crystal & space group & functional & remark & result \\
\hline
rhombohedral AlF$_3$(01-12)/tetragonal CuGaSe$_2$(110) stack & - & ML-r2SCAN+rVV10 & this method failed a lab check & work of separation 0.40 J/m² \\
Y$_2$SeS$_2$ & P-3m1 & ML-r²SCAN & - & energy of formation -2.32 eV/atom \\
TlLiZn2F6 & Fm-3m & ML-HSE06 & - & predicted band gap 5.66 eV \\
Pm-3m Ca3BiN(100) on Pmc21 ScAlN2(100) [wurtzite (11-20)] & - & ML-r2SCAN+rVV10 & this method failed a lab check & work of separation 1.64 J/m² \\